Note: every value here is a machine-learned estimate of the named method's result; none was calculated or measured. Some random noise has been added.

The table lists the ML-estimated HSE06 total binding energy (neutral cluster relative to all its separate neutral parts, positive if bound) for the vacancy-centred Si4V cluster in Ge (Fd-3m) as about 0.5 eV.
Going by ML-estimated r2SCAN, the relaxed work of adhesion for WO3(001) (monoclinic tungsten trioxide structure) covered first with an amount of B equivalent to 1/3 ML and then with Co(0001) (remark: not checked against measurements) should be 0.9 J/m².
When a single Au interstitial and Ru at a site normally held by Si on neighbouring sites in Si (Fd-3m) is treated with ML-estimated HSE06, the neutral-state binding energy is 2.1 eV.
Checked the ML-estimated HSE06 association energy (energy released on pairing, with all species neutral) for the Co_i defect and one Ru atom in an interstitial position in adjacent positions in the InP (F-43m) lattice and got 1.5 eV.
Question: For the vacancy-centred N4V cluster in germanium with an extra Ti atom between lattice sites attached (remark: all defects neutral), what is the interstitial trapping energy in ML-estimated HSE06? Answer: 3.3 eV.
The ML-estimated r2SCAN+rVV10 data give the relaxed work of separation (impurity left on the energetically preferred surface) for an interface holding Zr at an areal density of 8.2 nm^-2 between In(101) and B-ended MgB2(0001) (aluminium diboride structure) (remark: this method has passed no lab check, and failed one on pairs that react) as 2.76 J/m2.
Property: interstitial-to-cluster binding energy; system: silicon containing Na at an interstitial site attached to a vacancy with two Ge on neighbouring lattice sites (remark: all defects neutral); ML-estimated HSE06 value: 2.4 eV.
Within ML-estimated r2SCAN, the segregation energy for an extra Ag atom between lattice sites at the buried interface of amorphous Ga2O3-covered Si3Ge(001) (remark: an idealized interface; a learned potential made the glass) comes to -1.95 eV.
Going by ML-estimated HSE06, the neutral-state binding energy for O at an interstitial site and Na substituting for Ga side by side in GaAs (F-43m) should be 1.0 eV.
For the first-neighbour pair formed by one Nb atom in an interstitial position and Ru occupying one Zn site in wurtzite ZnO, the ML-estimated HSE06 binding energy (neutral pair relative to its separate neutral parts, positive if bound) is 3.54 eV.
The value we adopt for the ML-estimated r2SCAN dopant segregation energy of the NiGe/Ge(111) heterointerface hosting a single Pd interstitial (remark: an idealized interface) is about -1.8 eV.
The pair dissociation energy (energy needed to split the neutral pair into isolated neutral defects) for Cl at an interstitial site and substitutional As on the Zn site on neighbouring sites in wurtzite ZnO, according to ML-estimated HSE06, is 3.52 eV.
